Machine-learning estimates, not calculations

surrogate HSE06 hybrid DFT gives the ($\mathrm{Zr_{In}}$–$\mathrm{As_{In}}$) defect complex in InP (indium(III) phosphide) a binding energy of the complex ($\mathrm{As_{In}}$ (q = +1) + $\mathrm{Zr_{In}}$ (q = +1) → ($\mathrm{As_{In}}$–$\mathrm{Zr_{In}}$) (q = +2), positive = bound) of -0.18 eV.
estimated HSE06 hybrid DFT predicts that the ($\mathrm{Li_{i}}$–$\mathrm{Cl_{Se}}$) defect complex in 2H-tungsten(IV) selenide has a binding energy of the complex ($\mathrm{Cl_{Se}}$ (q = 0) + $\mathrm{Li_{i}}$ (q = +1) → ($\mathrm{Cl_{Se}}$–$\mathrm{Li_{i}}$) (q = +1), positive = bound) of -0.04 eV.